| Compound | Symmetry | Functional | Worst-axis ρ0λ [×10⁻¹⁶ Ω m²] |
|---|---|---|---|
| Co1 Nb1 Ni1 Pd1 | Pmmm | ML-DFT-r2SCAN | 28.8 |
| Ga3 Rh1 | Cmcm | ML-DFT-r2SCAN | 23.3 |
| SrPd2HfP | I4mm | ML-DFT-r2SCAN | 33.7 |
| Ir1 La1 Zr2 | Pna2_1 | ML-DFT-r2SCAN | 32.1 |
| YCr6Si6 | Amm2 | ML-DFT-r2SCAN | 75 |
| Ti1 Zn13 | C2/m | ML-DFT-r2SCAN | 23.1 |
| La8Ge5S | I-4 | ML-DFT-r2SCAN | 48.3 |
| Cu1 La5 Zn4 | P4/mmm | ML-DFT-r2SCAN | 18.2 |
| Y3Pd | Immm | ML-DFT-r2SCAN | 26.2 |
| Sc6ZnNiPdRh8 | Immm | ML-DFT-r2SCAN | 26.2 |
| N2 Sn3 Sr9 | P-3m1 | ML-DFT-r2SCAN | 49.6 |
| Al1 C2 Ge1 Ta4 | P-6m2 | ML-DFT-r2SCAN | 42.9 |
| La1 Ni2 Zn2 | I4/mmm | ML-DFT-r2SCAN | 16.0 |
| C1 N1 Sc6 Sn2 | P4/mmm | ML-DFT-r2SCAN | 19.9 |
| MgPdSi2 | Cmcm | ML-DFT-r2SCAN | 19.7 |
| Mn1 Ni5 S1 | P4/mmm | ML-DFT-r2SCAN | 28.4 |
| Pd6 Sn1 Y1 | Pmmm | ML-DFT-r2SCAN | 28.8 |
| Al1 Cu1 Sr5 Y1 | R3m | ML-DFT-r2SCAN | 68 |
| Au2 Ir3 La1 | P6/mmm | ML-DFT-r2SCAN | 18.3 |
| Ca1 Ni3 P2 | C2/m | ML-DFT-r2SCAN | 29.5 |
| Al1 Ga3 Y2 Zn4 | P-4m2 | ML-DFT-r2SCAN | 30.3 |
| Ba4 Sr3 | I4/mmm | ML-DFT-r2SCAN | 85 |
| C1 Cu1 Mo1 Nb1 | P-3m1 | ML-DFT-r2SCAN | 24.9 |
| Gd2 Hf1 In5 Ir2 Sc2 | P4/mmm | ML-DFT-r2SCAN | 53 |
| Ag4 Ni3 Pt2 Se9 Y18 | P-6m2 | ML-DFT-r2SCAN | 60 |
| Co2 Pt5 Rh2 | C2/m | ML-DFT-r2SCAN | 11.7 |
| La6Sn2AsTe3 | C2/m | ML-r²SCAN+rVV10 | 53 |
| B4 O12 Pb1 Y3 | R32 | ML-DFT-r2SCAN | 201 |
| Co5 Hf4 Mg1 | P4/mmm | ML-DFT-r2SCAN | 48.4 |
| Ag1 Pd33 Rh7 Ti7 | Cmmm | ML-DFT-r2SCAN | 29.5 |
| Cu2 Ir1 Rh1 Zr6 | P-3m1 | ML-DFT-r2SCAN | 20.2 |
| Mn3 Ni1 P4 | Pm | ML-DFT-r2SCAN | 51 |